Estimated by a model fitted to DFT

Formula  Space group  Case  Method  Remark  Result
ZB InP  -  lanthanum–vacancy complex (LaIn–VP)  surrogate HSE  shallow levels aren't counted  transition level above valence band (+1/-1) 1.08 eV
α-quartz SiO2  P3221  Fe on Si's site next to P on O's site  estimated HSE  shallow levels aren't counted  transition level above valence band (+2/+1) 1.21 eV
zircon (ZrSiO4)  -  carbon–sodium complex (CO–NaZr)  ML-predicted HSE  shallow levels aren't counted  transition level above valence band (+4/+3) 0.94 eV
h-boron nitride  -  silicon substituting for boron paired with zinc substituting for boron  estimated HSE  shallow levels aren't counted  transition level above valence band (0/-1) 4.27 eV
Cu2O  Pn-3m  arsenic–titanium complex (AsCu–TiCu)  estimated HSE  shallow levels aren't counted  transition level above valence band (+2/+1) 0.45 eV
o-HfO2  Pca21  scandium–tellurium complex (ScHf–TeO)  ML-estimated HSE  shallow levels aren't counted  transition level above valence band (+5/+3) 1 eV
wurtzite GaN  P63mc  Sb on Ga's site next to a vacancy of Ga  ML-estimated HSE  shallow levels aren't counted  transition level above valence band (+2/+1) 0.5 eV
α-Al2O3  R-3c  silicon–chromium complex (Si_Al–Cr_i)  ML-HSE  shallow levels aren't counted  transition level above valence band (0/-1) 6.31 eV
zinc-blende SiGe  F-43m  As on Ge's site next to interstitial F, an ordered alloy  ML-HSE  shallow levels aren't counted  transition level above valence band (+2/0) 0.02 eV
sinoite (Si2N2O)  -  aluminum–zirconium complex (AlSi–ZrSi)  ML-HSE  shallow levels aren't counted  transition level above valence band (+1/0) 0.11 eV
periclase (MgO)  -  iodine–vacancy complex (IO–VMg)  ML-estimated HSE  shallow levels aren't counted  transition level above valence band (+4/+3) 0.45 eV
baddeleyite (ZrO2)  -  copper–cobalt complex (Cu_Zr–Co_i)  ML-HSE  shallow levels aren't counted  transition level above valence band (-2/-3) 4.54 eV
4H-SiC  -  gallium–indium complex (GaSi–InC)  ML-estimated HSE  shallow levels aren't counted  transition level above valence band (-1/-2) 2.5 eV
rhombohedral LaAlO3  R-3c  carbon–selenium complex (CO–SeO)  estimated HSE  shallow levels aren't counted  transition level above valence band (-1/-2) 3.57 eV
HfZrO4  Pc  P on Zr's site next to Si on Zr's site, an ordered alloy  ML-estimated HSE  shallow levels aren't counted  transition level above valence band (+1/-1) 4.37 eV
Si-I  -  manganese–sodium complex (Mn_i–Na_i)  estimated HSE  shallow levels aren't counted  transition level above valence band (+2/+1) 0.65 eV
InGaZnO4  P2/m  sodium–zinc complex (NaGa–ZnGa), an ordered alloy  ML-estimated HSE  shallow levels aren't counted  transition level above valence band (+1/0) 0.26 eV
C-type scandia  -  iron substituting for scandium paired with sodium substituting for scandium  ML-estimated HSE  shallow levels aren't counted  transition level above valence band (-1/-2) 1.63 eV
diamond-cubic Ge  -  tellurium on a lattice site next to vanadium at an interstitial site  ML-predicted HSE  shallow levels aren't counted  transition level above valence band (+2/+1) 0.38 eV
zircon-type HfSiO4  -  iron atom occupying a hafnium lattice site next to vanadium at an interstitial site  surrogate HSE  shallow levels aren't counted  transition level above valence band (-2/-3) 6.57 eV